Estimated by a model fitted to DFT

compound  theory  remark  work of separation [J/m²]
Pm3̄m NbIr₃(100)/I4/mmm Ba₂ZrO₄(001)  ML-estimated r2SCAN+rVV10  this method failed a lab check: work of separation  1.4
Im3̄m W(110)/I4/m Nb₅Se₄(110)  ML-estimated r2SCAN+rVV10  -  2.5
P3̄m1 Ag₂F(011̄1)/P6/mmm MgB₂(101̄1)  ML-estimated r2SCAN+rVV10  -  2.3
Ccce AuSn₄(010)/Fm3̄m YSe(100)  ML-estimated r2SCAN+rVV10  -  1.3
Pm3̄m HoTl(111)/Fm3̄m Mg₂Si(111)  ML-estimated r2SCAN+rVV10  this method failed a lab check: work of separation  1.4
Pbcn Rh₂O₃(100)/P6/mmm Li₃N(101̄0)  ML-estimated r2SCAN+rVV10  -  3.2
P2₁/m Nb₂Se₃(101̄)/Pm3̄m YPt₃(110)  ML-estimated r2SCAN+rVV10  -  1.9
K2NiF4-type Sr₂TiO₄(001) with an Au(001) overlayer  ML-estimated r2SCAN+rVV10  this method failed a lab check: a work of adhesion's change between two substrates  0.9
Pm3̄n Nb₃Sn(110)/Fm3̄m Na₂Te(110)  ML-estimated r2SCAN+rVV10  this method failed a lab check: work of separation  1.3
I4/mmm Bi₂O₂Te(112)/P6₃/mmc InGaO₃(0001)  ML-estimated r2SCAN+rVV10  -  0.9
Im3̄m Mo(100)/Fd3̄m YRh₂(111)  ML-estimated r2SCAN+rVV10  -  3.8
P4₂/mnm RuO₂(100)/R32 Ni₃Se₂(101̄1)  ML-estimated r2SCAN+rVV10  -  1.1
Fm3̄m Ni(100)/Cmcm NiB(111)  ML-estimated r2SCAN+rVV10  -  4.6
I4/mmm Sr₂TiO₄(110)/I4₁/a AgTcO₄(101)  ML-estimated r2SCAN+rVV10  -  1.1
Cmcm ScSi(010)/Im3̄m Ta(111)  ML-estimated r2SCAN+rVV10  -  3.4
Fm3̄m Ag(110)/Cmcm SrSn(010)  ML-estimated r2SCAN+rVV10  -  1.2
P2₁/c HfO₂(101̄)/Pnma Ca₂SiO₄(100)  ML-estimated r2SCAN+rVV10  -  2.1
Pnma ZrGe(001)/Fm3̄m Tl₂PtCl₆(111)  ML-estimated r2SCAN+rVV10  this method failed a lab check: work of separation  1.2
P42/nmc ZrO2(001) on R-3m Sb2Te3(0001)  ML-estimated r2SCAN+rVV10  -  0.3
P4/nmm HfSiS(001)/P6₃mc GaN(101̄0)  ML-estimated r2SCAN+rVV10  this method failed a lab check: work of separation  0.5
Pmmn TaNi₃(010)/I4/mcm Co₂B(110)  ML-estimated r2SCAN+rVV10  -  5
P4/nmm PbClF(001)/I4̄2d MgGeP₂(001)  ML-estimated r2SCAN+rVV10  -  0.6
Fm3̄m KI(100)/Fd3̄m ZnAl₂S₄(100)  ML-estimated r2SCAN+rVV10  -  0.3
P63/mmc MgMoN2(10-10) on P63/mmc LiNbO2(0001)  ML-estimated r2SCAN+rVV10  -  1.1
orthorhombic perovskite-type NaTaO₃(120) with an Au(111) overlayer  ML-estimated r2SCAN+rVV10  this method failed a lab check: a work of adhesion's change between two substrates  0.5
Pnma HfSi(110) on I41md NbP(103)  ML-estimated r2SCAN+rVV10  -  2.7
F4̄3m BN(111)B/R3̄m B(101̄1)  ML-estimated r2SCAN+rVV10  -  3.6
R3̄m Cs₂O(0001)/Fm3̄m GeTe(111)  ML-estimated r2SCAN+rVV10  -  0.5
Fm3̄m CdF₂(110)/F4̄3m ScPdSb(110)  ML-estimated r2SCAN+rVV10  -  1.7
Fd3̄m YRh₂(111)/Pnma Fe₃C(010)  ML-estimated r2SCAN+rVV10  -  3.5
I4/mcm Ta₅Si₃(110)/P6₃/mmc Hf(101̄1)  ML-estimated r2SCAN+rVV10  -  4.1
Fd3̄m YIr₂(111)/I4/mmm WSi₂(110)  ML-estimated r2SCAN+rVV10  -  3.9